Machine-learning estimates, not calculations

We ran ML-estimated HSE06 on Ga(C)–V(Si) in 4H-SiC (P6_3mc) (remark: shallow levels aren't counted) and found that its transition level ε(-2/-3) measured down from the CBM is 0.23 eV.

We ran ML-HSE06 on N(O)–Nb(Si) in α-quartz SiO2 (remark: shallow levels aren't counted) and found that its transition level ε(+2/+1) measured down from the CBM is 7.73 eV.

We ran ML-HSE06 on Fe on Zr's site next to O on Zr's site in HfZrO4 (Pc) (an ordered alloy) (remark: shallow levels aren't counted) and found that its transition level ε(+3/+2) measured down from the CBM is 5.01 eV.

We ran estimated HSE06 on Mg(Si)–Sn(Hf) in HfSiO4 (I4_1/amd) (remark: shallow levels aren't counted) and found that its transition level ε(-2/-4) measured down from the CBM is 1.25 eV.